Machine-learning estimates, not calculations

| crystal | space group | case | functional | binding energy E$_b$ for (Sb$_\text{C}$–Zn$_\text{Si}$)$^{+}$ from Sb$_\text{C}^{+}$ + Zn$_\text{Si}^{0}$ (energy cost of separating the pair) [eV] |
|---|---|---|---|---|
| 3C-SiC | F$\bar{4}$3m | defect pair of Zn substituting for Si and Sb substituting for C (Zn$_\text{Si}$–Sb$_\text{C}$) | surrogate HSE06 | 1.2 |